Surrogate-model predictions

| Formula | Space group | System | Method | Remark | Result |
|---|---|---|---|---|---|
| monoclinic ZrO2 | P2_1/c | pair made of a N interstitial defect and a B substitutional on Zr | ML-predicted DFT-HSE06 | - | E_b ((B_Zr-N_i)[0] from B_Zr[-1] + N_i[+1], energy cost of separating the pair) 1.94 eV |
| diamond cubic Si | - | pair made of a Cr interstitial defect and a Co interstitial defect | estimated DFT-HSE06 | shallow levels aren't counted | donor level (+1/0) above E_v 1.14 eV |